Estimated by a model fitted to DFT

{"formula": "A-type La2O3", "case": "Mg on La's site next to a vacancy of O", "xc": "estimated HSE06", "binding energy (positive if they attract) (between neutral defects) [eV]": 3.73}
{"formula": "wurtzite GaN", "sg": "P63mc", "case": "single Al atom replacing Ga adjacent to interstitial Mn", "xc": "ML-predicted HSE06", "remark": "shallow levels aren't counted", "transition level above valence band (+3/+2) [eV]": 0.61}
{"formula": "bixbyite In2O3", "case": "Ca on In's site next to interstitial Cu", "xc": "ML-predicted HSE06", "charge-neutral pair binding energy [eV]": 2.76}
{"formula": "m-HfO2", "case": "complex of Sr on the Hf sublattice and Re at a site normally held by Hf at nearest-neighbour separation", "xc": "ML-HSE06", "energy gain upon Re_Hf(+1) + Sr_Hf(-2) → Re_Hf–Sr_Hf(-1) [eV]": 0.7}
{"formula": "beta-Ga2O3", "case": "substitutional P on the O site directly beside the Lu_Ga substitutional defect", "xc": "ML-predicted HSE06", "fixed-charge binding energy for Lu_Ga(0) + P_O(+3) → Lu_Ga–P_O(+3) [eV]": 0}
{"formula": "h-BN", "sg": "P63/mmc", "case": "As_B-P_B complex", "xc": "surrogate HSE06", "binding energy with the Fermi level at the valence band's top [eV]": -3.19}
{"formula": "ZnSe", "case": "+1 state of interstitially diffusing Sn, zinc-blende", "xc": "estimated r2SCAN", "long-range migration barrier [eV]": 0.77}
{"formula": "wurtzite ZnO", "sg": "P63mc", "case": "vacancy of O next to interstitial vanadium (V, which isn't a vacancy)", "xc": "surrogate DFT-HSE06", "association energy (V_O (q = +1) + vanadium_i (q = +2) -> (V_O-vanadium_i) (q = +3), > 0 is attractive) [eV]": 0.25}
{"formula": "4H-SiC", "case": "Ge on C's site next to Mg on Si's site", "xc": "surrogate HSE06", "complex binding energy for total charge -1 [eV]": 0.71}
{"formula": "zinc-blende InP", "case": "Al in place of one In atom paired with Li substituting for In", "xc": "ML-HSE06", "binding energy (positive if they attract) (Al_In(0) + Li_In(-2) → Al_In–Li_In(-2)) [eV]": -0.04}
{"formula": "α-Al2O3", "case": "nearest-neighbor pair of copper substituting for aluminum and a Ba_Al substitution", "xc": "estimated HSE06", "binding energy (attraction positive) for Ba_Al(+1) + Cu_Al(+1) → Ba_Al–Cu_Al(+2) [eV]": 1.09}
{"formula": "zinc-blende AlAs", "case": "extra, interstitial H atom beside Mg replacing an Al atom", "xc": "surrogate HSE06", "neutral complex dissociation energy [eV]": 2.35}
{"formula": "cubic diamond (C)", "case": "1NN complex of I on the C sublattice with Be at a site normally held by C", "xc": "ML-estimated HSE06", "binding energy (Fermi level at the valence band's top) [eV]": 4.06}
{"formula": "InGaZnO4", "sg": "P2/m", "case": "As at a site normally held by Zn and Fe substituting for Ga side by side, an ordered alloy", "xc": "estimated HSE06", "binding energy of the neutral pair [eV]": 0.71}
{"formula": "Ir", "sg": "Fm-3m", "case": "Ag_Ir with a neighbouring V_Ir, fcc", "xc": "surrogate r2SCAN", "energy barrier for diffusion (excluding formation) [eV]": 2.46}
{"formula": "diamond cubic Si", "case": "interstitial vanadium atom complexed with substitutional Ag", "xc": "ML-predicted HSE06", "E_b (neutral defects, isolated defects minus complex) [eV]": 2.04}
{"formula": "NiSi", "case": "Ge on Si moving with a neighbouring V_Si, orthorhombic", "xc": "estimated r2SCAN", "migration barrier [eV]": 1.59}
{"formula": "hexagonal GeO2", "case": "complex of Ag in place of one Ge atom and a Li atom at an interstitial site", "xc": "estimated HSE06", "binding energy for E_F pinned at mid-gap [eV]": 2.07}
{"formula": "rock-salt MgO", "case": "single Cu interstitial next to B substituting for Mg", "xc": "ML-HSE06", "remark": "shallow levels aren't counted", "transition level above valence band (0/-1) [eV]": 6.25}
{"formula": "tetragonal rutile SnO2", "case": "vacant O site directly beside a single Mg atom replacing Sn", "xc": "ML-predicted HSE06", "remark": "shallow levels aren't counted", "position of the +1/0 level above the VBM [eV]": 0.57}
{"formula": "rutile TiO2", "case": "Mo_Ti-P_O pair", "xc": "surrogate HSE06", "binding energy for all-neutral constituents [eV]": 1.46}
{"formula": "sinoite (Si2N2O)", "case": "Sc_Si substitutional defect adjacent to the W_Si substitutional defect", "xc": "estimated HSE06", "remark": "shallow levels aren't counted", "transition level above valence band (0/-1) [eV]": 3.66}
{"formula": "antiferrodistortive SrTiO3", "case": "single Te atom replacing O in the first coordination shell of Sb occupying one Sr site", "xc": "ML-HSE06", "complex binding energy for total charge -1 [eV]": 0.64}
{"formula": "CdTe", "sg": "F-43m", "case": "migration of interstitial palladium, zinc-blende, charge +2", "xc": "ML-estimated r2SCAN", "hopping barrier for long-range diffusion [eV]": 0.67}
{"formula": "α-quartz SiO2", "case": "Na_Si substitution next to a F_i interstitial", "xc": "ML-HSE06", "remark": "shallow levels aren't counted", "-3/-4 level relative to the VBM [eV]": 4.9}
{"formula": "HfZrO4", "sg": "Pc", "case": "substitutional La on the Zr site next to substitutional I on the O site, an ordered alloy", "xc": "estimated HSE06", "binding energy of the complex formed via I_O(+3) + La_Zr(+1) → I_O–La_Zr(+4) [eV]": 1.26}
{"formula": "2H-MoS2", "sg": "P63/mmc", "case": "N substituting for S as a nearest neighbour of a single C atom replacing Mo", "xc": "ML-predicted HSE06", "remark": "shallow levels aren't counted", "0/-1 ionization level above the VBM [eV]": 0.3}
{"formula": "2H-WSe2", "case": "nearest-neighbor pair of interstitial carbon and a lanthanum atom occupying a tungsten site", "xc": "surrogate HSE06", "remark": "shallow levels aren't counted", "0/-1 charge-state transition energy above the VBM [eV]": 1.07}
{"formula": "WS2", "sg": "P63/mmc", "case": "diffusing Zr interstitials [+2], bulk 2H", "xc": "ML-r2SCAN", "kinetic barrier to long-range diffusion [eV]": 1.47}
{"formula": "β-Si3N4", "case": "yttrium atom occupying a silicon site beside a Ga_N substitution", "xc": "estimated HSE06", "remark": "shallow levels aren't counted", "position of the +4/+3 level above the VBM [eV]": 0.09}
{"formula": "bixbyite Y2O3", "case": "Ni_Y–V_Y complex in charge state -4", "xc": "estimated r2SCAN", "migration barrier [eV]": 2.16}
{"formula": "alpha-BeO", "case": "nearest-neighbour configuration of substitutional As on the O site and the Lu_Be substitutional defect", "xc": "estimated HSE06", "remark": "shallow levels aren't counted", "transition level above valence band (+2/+1) [eV]": 2.24}